Estimated by a model fitted to DFT

* CsCl-type VTc (111) on a TaN (101̄0) (P6̄m2) substrate: surrogate r2SCAN+rVV10 work per unit area to separate the interface into two free surfaces 3.21 J m⁻²
* Mo (110) coating on zircon-type YVO₄ (110): surrogate r2SCAN+rVV10 (remark: this method failed a lab check: a work of adhesion's change between two substrates) reversible work per unit area to separate the interface into two free surfaces 1.72 J m⁻²
* half-Heusler HoNiSb (110) on a cubic CsPbCl₃ (110) substrate: surrogate r2SCAN+rVV10 work per unit area to separate the interface into two free surfaces 1.1 J m⁻²
* P6/mmm YSi2(11-20) on Fm-3m Al(110): surrogate r2SCAN+rVV10 work per unit area to separate the interface into two free surfaces 1.39 J m⁻²
* P-3m1 Ta2C(0001) on P4/mmm CoPt(101): surrogate r2SCAN+rVV10 work per unit area to separate the interface into two free surfaces 5.31 J m⁻²
* tetragonal MoSi₂ (001) on a trigonal SrMg₂Sb₂ (101̄1) substrate: surrogate r2SCAN+rVV10 (remark: this method failed a lab check: work of separation) work per unit area to separate the interface into two free surfaces 0.98 J m⁻²
* tetragonal ZrH₂ (112) on a cubic RbBr (100) substrate: surrogate r2SCAN+rVV10 (remark: this method failed a lab check: work of separation) work per unit area to separate the interface into two free surfaces 0.72 J m⁻²
* cubic Co₂MnSi (111) on a rhombohedral Ca₂AsI (0001) substrate: surrogate r2SCAN+rVV10 (remark: this method failed a lab check: work of separation) work per unit area to separate the interface into two free surfaces 0.71 J m⁻²
* face-centered cubic Au (111) on a full-Heusler Co₂FeSi (111) substrate: surrogate r2SCAN+rVV10 work per unit area to separate the interface into two free surfaces 3.29 J m⁻²
* CrB-type NiB (111) on a C49 HfGe₂ (010) substrate: surrogate r2SCAN+rVV10 work per unit area to separate the interface into two free surfaces 2.96 J m⁻²
* CrSi2-type TaGe₂ (0001) on a face-centered cubic Pt (111) substrate: surrogate r2SCAN+rVV10 work per unit area to separate the interface into two free surfaces 4.49 J m⁻²
* orthorhombic PdSe₂ (001) on a tetragonal SnO (001) substrate: surrogate r2SCAN+rVV10 work per unit area to separate the interface into two free surfaces 0.35 J m⁻²